Machine-learning estimates, not calculations

ZrN(100)/ThTe(110) was studied in surrogate r²SCAN+rVV10, where its work of separation per unit area equals 1.44 J/m2.
Pt(100)/Zr$_3$AlN(010) was studied in surrogate r²SCAN+rVV10, where its work of separation per unit area equals 6.22 J/m2.
CuAl$_2$(101)/4H SiC(10$\bar{1}$0) was studied in surrogate r²SCAN+rVV10 (remark: this method failed a lab check: work of separation), where its work of separation per unit area equals 2.76 J/m2.
RbTbSe$_2$(10$\bar{1}$4)/ScAlN$_2$(010) [wurtzite (10-10)] was studied in surrogate r²SCAN+rVV10, where its work of separation per unit area equals 0.88 J/m2.
Ta$_2$GaC(0001)/TbTe(100) was studied in surrogate r²SCAN+rVV10, where its work of separation per unit area equals 2.19 J/m2.
TiC(100)/ZrSiS(001) was studied in surrogate r²SCAN+rVV10, where its work of separation per unit area equals 0.53 J/m2.
LaZn$_5$(0001)/RuGa$_2$(001) was studied in surrogate r²SCAN+rVV10 (remark: this method failed a lab check: work of separation), where its work of separation per unit area equals 3.05 J/m2.
Nb$_3$B$_4$(001)/RhSi(110) was studied in surrogate r²SCAN+rVV10, where its work of separation per unit area equals 4.08 J/m2.
In(001)/LaZn$_5$(0001) was studied in surrogate r²SCAN+rVV10, where its work of separation per unit area equals 1.79 J/m2.
TmAu(111)/Hf$_2$Si(101) was studied in surrogate r²SCAN+rVV10, where its work of separation per unit area equals 2.93 J/m2.
Within surrogate r²SCAN+rVV10, Pm-3m HfIr3(111) on P6222 TaGe2(0001) is found to have a work of separation per unit area of 4.83 J/m2.
Pm-3m TbMg(110) on Pm-3m Ti3InN(100) was studied in surrogate r²SCAN+rVV10, where its work of separation per unit area equals 2.42 J/m2.
Within surrogate r²SCAN+rVV10, TaC(100)/RbDyS$_2$(11$\bar{2}$0) (remark: this method failed a lab check: work of separation) is found to have a work of separation per unit area of 0.89 J/m2.
I4/mcm V5Si3(110) on P6/mmm LaZn5(11-21) was studied in surrogate r²SCAN+rVV10, where its work of separation per unit area equals 3.16 J/m2.
Pt$_2$Ge$_3$(100)/InN(11$\bar{2}$0) was studied in surrogate r²SCAN+rVV10 (remark: this method failed a lab check: work of separation), where its work of separation per unit area equals 2.07 J/m2.
Within surrogate r²SCAN+rVV10, Pnma NiSi(001) on Fm-3m YH2(111) is found to have a work of separation per unit area of 2.27 J/m2.